Rough figures, taken from calculations and perturbed at random.

For Cl migration by the vacancy mechanism in BeO (P63mc, wurtzite, on O's site, paired with a vacancy of O, charge +3) (remark: The guest and the vacancy have formal charges of one sign, so they may repel, and be kept together only by the definition), the three-dimensional diffusion barrier (upper limit) at the approximate r²SCAN level of theory is 2.58 eV.
Modelling the PtTeS/MoSeS vdW heterojunction with approximate r2SCAN+rVV10 with HSE06 band edges, one finds that the ΔE<sub>c</sub> (PtTeS relative to MoSeS) is -1.13 eV.
Density functional theory with approximate r²SCAN puts the migration barrier for 3D diffusion for Pd migration by the interstitial mechanism in CaF2 (Fm-3m, fluorite-type, charge 0) at 1.0 eV.
Based on approximate r2SCAN+rVV10 with HSE06 band edges, the ΔE<sub>v</sub> (GeH relative to WSe<sub>2</sub>) for the WSe<sub>2</sub>/GeH vdW heterojunction (remark: this method failed a lab check: barrier for holes) is estimated at about 0.32 eV.
Note that the approximate HSE charge-state transition level (0/+1) referenced to the VBM for the Re-N pair (Re<sub>W</sub>–N<sub>Se</sub>) in 2H-WSe<sub>2</sub> (remark: at or just beyond a band edge in HSE06) is 0.14 eV.
Result for the vacancy-B pair (V<sub>Ge</sub>–B<sub>Si</sub>) in zinc-blende Si<sub>0.5</sub>Ge<sub>0.5</sub> (ordered alloy structure) (remark: B_Si–v_Ge(0) can rearrange into a lower defect; B_Si–v_Ge(-1) can rearrange into a lower defect), approximate HSE level, acceptor ionization energy (-1/0): about 0.60 eV.
Within the approximate r²SCAN approximation, the interface segregation energy with respect to a bulk-like site in Si<sub>0.5</sub>Ge<sub>0.5</sub> for the Si<sub>0.5</sub>Ge<sub>0.5</sub>/Si(110) heterojunction with Na incorporated interstitially at the interface (1.19×10¹⁴ atoms/cm²) (remark: the alloy is an ordered stand-in) takes the value about 0.01 eV.
Here the charge-state transition level (-2/0) referenced to the VBM for the O-Hf pair (O<sub>i</sub>–Hf<sub>Si</sub>) in β-Si<sub>3</sub>N<sub>4</sub> is given by approximate HSE as about 2.20 eV.
